Predictions of a model fitted to DFT for real and hypothetical materials (not first-principles results):

## glassy Si-Y-Mg-O-N (cation ratio Si:Y:Mg = 59:25:16, N/(N+O) = 0.18)
ML-r2SCAN results
remark: a learned potential made the glass
estimated E_gap (incl. tail states): 3.78 eV

## glassy Ge–As–Sb–Se (22 at.% Ge, 10 at.% As, 11 at.% Sb and 57 at.% Se)
ML-HSE06 results
remark: a learned potential made the glass
estimated band gap (tail states excluded): 2.07 eV

## glassy AlSiScOx (Al:Si:Sc = 70:22:8)
ML-r2SCAN results
remark: a learned potential made the glass
estimated E_gap (incl. tail states): 4.32 eV

## glassy As–Se–S (11 at.% As, 67 at.% Se and 22 at.% S)
ML-r²SCAN+D3 results
remark: a learned potential made the glass
estimated band gap (tail states excluded): 1.75 eV

## glassy Si-Y-Sr-O-N (cation ratio Si:Y:Sr = 41:37:22, N/(N+O) = 0.32)
ML-HSE06 results
remark: a learned potential made the glass
estimated E_gap (incl. tail states): 3.93 eV

## amorphous Mg39Al37Ta24 oxide
ML-r2SCAN results
remark: a learned potential made the glass
estimated E_gap (incl. tail states): 4.00 eV

## glassy AlTaYOx (Al:Ta:Y = 53:28:19)
ML-r2SCAN results
remark: a learned potential made the glass
estimated E_gap (incl. tail states): 4.01 eV

## glassy Si-Al-Mg-Y-O-N (cation ratio Si:Al:Mg:Y = 27:27:25:21, N/(N+O) = 0.12)
ML-r2SCAN results
remark: a learned potential made the glass
estimated E_gap (incl. tail states): 3.58 eV

## glassy As–Te–S (23 at.% As, 23 at.% Te and 54 at.% S)
ML-HSE06 results
remark: a learned potential made the glass
estimated band gap (tail states excluded): 1.95 eV

## glassy SiYLaOx (Si:Y:La = 65:31:4)
ML-r2SCAN results
remark: a learned potential made the glass
estimated E_gap (incl. tail states): 4.65 eV

## amorphous Ge16Sb7Ga13Se64
ML-HSE06 results
remark: a learned potential made the glass
estimated band gap (tail states excluded): 2.23 eV

## amorphous Ge19Si11As12Se58
ML-r²SCAN+D3 results
remark: a learned potential made the glass
estimated band gap (tail states excluded): 1.77 eV

## amorphous As57Te43
ML-r²SCAN+D3 results
remark: a learned potential made the glass
estimated band gap (tail states excluded): 1.04 eV

## amorphous Se30S70
ML-HSE06 results
remark: a learned potential made the glass
estimated band gap (tail states excluded): 2.95 eV

## amorphous Ta50Al35La15 oxide
ML-HSE06 results
remark: a learned potential made the glass
estimated E_gap (incl. tail states): 5.00 eV

## glassy Ga-Sn-O-N (cation ratio Ga:Sn = 61:39, N/(N+O) = 0.28)
ML-HSE06 results
remark: a learned potential made the glass
estimated E_gap (incl. tail states): 2.79 eV